ML estimates for known or invented materials

ML-r2SCAN+rVV10 run on amorphous Si89Cu8Zr3 oxynitride with 40% N (remark: a learned potential made the glass) finished: elastic modulus (E) = 135 GPa
ML-r2SCAN+rVV10 run on amorphous Zr35Hf27Ge23Al15 oxide (remark: a learned potential made the glass) finished: elastic modulus (E) = 124 GPa
ML-r²SCAN run on amorphous W68Fe25Ca7 (remark: a learned potential made the glass; the modulus is about 15% above a fully relaxed glass's) finished: elastic modulus (E) = 149 GPa
ML-r2SCAN+rVV10 run on amorphous P75N25 (density 3.190 g/cm³) (remark: a learned potential made the glass) finished: elastic modulus (E) = 217 GPa
ML-r2SCAN+rVV10 run on amorphous In57Te32Se11 (remark: a learned potential made the glass) finished: elastic modulus (E) = 32.7 GPa
ML-r2SCAN+rVV10 run on amorphous Ge22Se78 (remark: a learned potential made the glass) finished: elastic modulus (E) = 12.7 GPa
ML-r2SCAN+rVV10 run on amorphous 87.3ZrO2-6.1TiO2-5.1MgO-1.5B2O3 (mol%) (remark: a learned potential made the glass) finished: elastic modulus (E) = 137 GPa
ML-r²SCAN run on amorphous Mo85Si9Co6 (remark: a learned potential made the glass; the modulus is about 15% above a fully relaxed glass's) finished: elastic modulus (E) = 180 GPa
ML-r2SCAN+rVV10 run on amorphous Si0.59La0.29Ba0.12O0.904N0.554 (remark: a learned potential made the glass) finished: elastic modulus (E) = 89 GPa
ML-r2SCAN+rVV10 run on non-crystalline HfSiBON (20.4 at.% Hf, 11.1 at.% Si, 4.3 at.% B, 53.2 at.% O and 10.9 at.% N) (remark: a learned potential made the glass) finished: elastic modulus (E) = 120 GPa
ML-r2SCAN+rVV10 run on amorphous Sn50Sb26La24 oxide (remark: a learned potential made the glass) finished: elastic modulus (E) = 100 GPa
ML-r2SCAN+rVV10 run on amorphous 21.2Al2O3-41.2SiO2-37.6TiO2 (mol%) (remark: a learned potential made the glass) finished: elastic modulus (E) = 95 GPa
ML-r2SCAN+rVV10 run on amorphous Ge15Se40Te45 (remark: a learned potential made the glass) finished: elastic modulus (E) = 16.5 GPa
ML-r2SCAN+rVV10 run on amorphous Ge oxynitride with 75% N (remark: a learned potential made the glass) finished: elastic modulus (E) = 115 GPa
ML-r2SCAN+rVV10 run on amorphous 75.4Ta2O5-15.8TiO2-8.8SiO2 (mol%) (remark: a learned potential made the glass) finished: elastic modulus (E) = 92 GPa
ML-r2SCAN+rVV10 run on amorphous 49Nb2O5-28Ta2O5-23La2O3 (mol%) (remark: a learned potential made the glass) finished: elastic modulus (E) = 75 GPa
ML-r2SCAN+rVV10 run on amorphous Si47Y26B15Al12 oxynitride with 18% N (remark: a learned potential made the glass) finished: elastic modulus (E) = 98 GPa
ML-r2SCAN+rVV10 run on amorphous Ge41As23Se36 (remark: a learned potential made the glass) finished: elastic modulus (E) = 33.6 GPa
ML-r²SCAN run on amorphous Co66Ga27P7 (remark: a learned potential made the glass; the modulus is about 15% above a fully relaxed glass's) finished: elastic modulus (E) = 138 GPa
ML-r2SCAN+rVV10 run on amorphous Ga70La25Co5 oxide (remark: a learned potential made the glass) finished: elastic modulus (E) = 94 GPa
ML-r2SCAN+rVV10 run on amorphous Zr58P42 oxide (remark: a learned potential made the glass) finished: elastic modulus (E) = 85 GPa
ML-r2SCAN+rVV10 run on amorphous B78H22 (density 2.453 g/cm³) (remark: a learned potential made the glass) finished: elastic modulus (E) = 396 GPa
ML-r2SCAN+rVV10 run on amorphous 74TiO2-15.6Bi2O3-10.4ZnO (mol%) (remark: a learned potential made the glass) finished: elastic modulus (E) = 94 GPa
ML-r2SCAN+rVV10 run on amorphous Zn50Sn23Si17W10 oxide (remark: a learned potential made the glass) finished: elastic modulus (E) = 90 GPa
ML-r2SCAN+rVV10 run on amorphous Hf0.88Al0.12O1.159N0.521 (remark: a learned potential made the glass) finished: elastic modulus (E) = 164 GPa
ML-r2SCAN+rVV10 run on amorphous 29.9La2O3-54WO3-16.1Ga2O3 (mol%) (remark: a learned potential made the glass) finished: elastic modulus (E) = 58 GPa
ML-r2SCAN+rVV10 run on amorphous Ta30Se65S5 (remark: a learned potential made the glass) finished: elastic modulus (E) = 37.5 GPa
ML-r2SCAN+rVV10 run on amorphous 66ZnO-20GeO2-14WO3 (mol%) (remark: a learned potential made the glass) finished: elastic modulus (E) = 74 GPa
ML-r2SCAN+rVV10 run on amorphous As18Ge23Se39Te20 (remark: a learned potential made the glass) finished: elastic modulus (E) = 18.7 GPa
ML-r2SCAN+rVV10 run on amorphous Si0.57Al0.23B0.12Ba0.08O0.506N0.826 (remark: a learned potential made the glass) finished: elastic modulus (E) = 144 GPa
ML-r2SCAN+rVV10 run on amorphous Si82Al11Ca7 oxide (remark: a learned potential made the glass) finished: elastic modulus (E) = 70 GPa
ML-r2SCAN+rVV10 run on amorphous 60.3In2O3-24.8HfO2-9.9SnO2-5Y2O3 (mol%) (remark: a learned potential made the glass) finished: elastic modulus (E) = 114 GPa